Surrogate-model predictions

Compound  Method  Remark  Work of separation [J/m²]
cubic CoSi2(111) covered by orthorhombic TaB(111)  surrogate r2SCAN+rVV10  -  3.51
tetragonal CuInS2(110) covered by rhombohedral KLaO2(10-14)  surrogate r2SCAN+rVV10  -  0.75
tetragonal Bi2O2Te(103) covered by cubic PrMg2(110)  surrogate r2SCAN+rVV10  this method failed a lab check: work of separation  2.39
hexagonal YSi2(11-20) covered by hexagonal Hf5Al3N(0001)  surrogate r2SCAN+rVV10  -  3.09
Ce(111) on O-ended PtCoO2(01−11) (delafossite structure)  surrogate r2SCAN+rVV10  this method has passed no lab check, and failed one on pairs that react  4.1
rhombohedral NaInSe2(10-14) covered by orthorhombic Sb2Se3(101)  surrogate r2SCAN+rVV10  -  0.29
tetragonal HfH2(112) covered by tetragonal TaAs(001)  surrogate r2SCAN+rVV10  -  3.03
cubic VRh3(100) covered by hexagonal ZrTe(10-10)  surrogate r2SCAN+rVV10  -  2.33
Cmcm Pd3S(111) on Pm-3m YMg(110)  surrogate r2SCAN+rVV10  -  3.61
cubic Co(111) covered by rhombohedral Sb(0001)  surrogate r2SCAN+rVV10  -  1.69
Pm-3m MgPd(110) on I4/mcm CsN3(112)  surrogate r2SCAN+rVV10  this method failed a lab check: work of separation  0.71
cubic CdSe(110) covered by orthorhombic FeAl6(100)  surrogate r2SCAN+rVV10  this method failed a lab check: work of separation  1.1